Machine-learning estimates for known or invented materials:

ML-r²SCAN+rVV10 gives NbH4N6 in P21/c a distance to the next conduction band of 0.01 eV. ML-r²SCAN+rVV10 gives Rb3Sb2Br3Cl6 in P321 a distance to the next conduction band of 0.16 eV. ML-r²SCAN+rVV10 predicts that rhombohedral Rb4HgAs2 in R-3m has a distance to the next conduction band of 1.64 eV. ML-DFT (r2SCAN) predicts that tetragonal LaAgPF in P4/nmm has a distance to the next conduction band of 0.63 eV. ML-r²SCAN+rVV10 predicts that Cs4RbK3Br8 in R-3m has a distance to the next conduction band of 0.61 eV. ML-r²SCAN+rVV10 predicts that orthorhombic RbTlCl2 in Cmcm has a distance to the next conduction band of 0.37 eV. ML-DFT (r2SCAN) predicts that trigonal Ba4YNbO8 in P3m1 has a distance to the next conduction band of 0.14 eV. ML-r²SCAN+rVV10 predicts that trigonal H6C6BrCl in P3 has a distance to the next conduction band of 0.07 eV. ML-DFT (r2SCAN) predicts that monoclinic BaNd2BeO5 in P21/c has a distance to the next conduction band of 0.15 eV. ML-DFT (r2SCAN) predicts that monoclinic IrSiSe in P21/c has a distance to the next conduction band of 0.06 eV. ML-DFT (r2SCAN) predicts that trigonal Ca3MgH4O6 in P-3m1 has a distance to the next conduction band of 1.13 eV. ML-DFT (r2SCAN) gives orthorhombic CaTm2O4 in Pnma a distance to the next conduction band of 0.36 eV.